Output of a DFT surrogate for materials that may not exist.

ML-r2SCAN+rVV10 predicts that P63/mmc LiNbO2(0001) on P-421m AgYTe2(001) (remark: this method failed a lab check) has an interfacial work of separation of 0.82 J/m².
ML-r2SCAN+rVV10 predicts that Pmn21 Ag3AsS4(010) on R-3 CaPdF6(12-32) (remark: this method failed a lab check) has an interfacial work of separation of 0.49 J/m².
ML-r2SCAN+rVV10 predicts that rock-salt ErAs(100) with a tetragonal Hf2Ge(211) overlayer (remark: this method failed a lab check) has an interfacial work of separation of 1.87 J/m².
ML-r2SCAN+rVV10 predicts that mullite-type Bi2Al4O9(001) with a hexagonal Si3N4(11-20) overlayer (remark: this method failed a lab check) has an interfacial work of separation of 1.91 J/m².
ML-r2SCAN+rVV10 gives cubic SrTe(100) with a cubic Mg3NF3(100) overlayer (remark: this method failed a lab check) an interfacial work of separation of 0.51 J/m².
ML-r2SCAN+rVV10 gives tetragonal WSi2(001) with a monoclinic MgWO4(010) overlayer, coincidence cell 2 (remark: this method failed a lab check) an interfacial work of separation of 1.18 J/m².
ML-r2SCAN+rVV10 gives monoclinic BiVO4(010) with a β-W(111) overlayer (remark: this method failed a lab check) an interfacial work of separation of 2.88 J/m².
ML-r2SCAN+rVV10 predicts that P4/mmm SrNb4O6(001) on P63/mmc Ti(0001), fit 4 (remark: this method failed a lab check) has an interfacial work of separation of 2.89 J/m².
ML-r2SCAN+rVV10 predicts that cubic GaAs(111)B with a L-Mg2NF(001) overlayer (remark: this method failed a lab check) has an interfacial work of separation of 1.29 J/m².
ML-r2SCAN+rVV10 predicts that P212121 KAs(001) on R-3m Bi2Te3(0001) (remark: this method failed a lab check) has an interfacial work of separation of 0.33 J/m².
ML-r2SCAN+rVV10 gives Cmcm Fe3Al2Si4(001) on Fm-3m K2Te(111) (remark: this method failed a lab check) an interfacial work of separation of 0.71 J/m².
ML-r2SCAN+rVV10 gives tetragonal ThOTe(001) with a tetragonal Ba2ZrO4(001) overlayer (remark: this method failed a lab check) an interfacial work of separation of 0.35 J/m².
ML-r2SCAN+rVV10 predicts that P-421c Pd4S(001) on R-3m Al4C3(0001) (remark: this method failed a lab check) has an interfacial work of separation of 2.27 J/m².
ML-r2SCAN+rVV10 gives tetragonal RbN3(100) with a tetragonal Sn(110) overlayer (remark: this method failed a lab check) an interfacial work of separation of 0.30 J/m².
ML-r2SCAN+rVV10 gives wurtzite-derived Zn2PN3(100) with a tetragonal BaWO4(101) overlayer (remark: this method failed a lab check) an interfacial work of separation of 0.78 J/m².
ML-r2SCAN+rVV10 predicts that tetragonal TmOI(001) with an orthorhombic Ge2ON2(110) overlayer, coincidence cell 2 (remark: this method failed a lab check) has an interfacial work of separation of 0.23 J/m².